Machine-learning estimates, not calculations

Q: What does ML-r²SCAN+rVV10 give for YB₂(10-11)/Na₃OCl(100) (remark: this method failed a lab check: work of separation)?
A: The work of separation is 1.3 J/m².

Task: estimate the ML-r²SCAN+rVV10 result for ScGe(111)/Zr(0001).
Answer: work of separation 2.8 J/m²

Q: What does ML-r²SCAN+rVV10 give for CaNb₂O₄(100)/ZnIn₂Se₄(100)?
A: The work of separation is 1.3 J/m².

Task: estimate the ML-r²SCAN+rVV10 result for CoAl(110) on La-ended La2SiO5(010) (X1 oxyorthosilicate structure) (remark: this method failed a lab check: a work of adhesion's change between two substrates).
Answer: work of separation 1.2 J/m²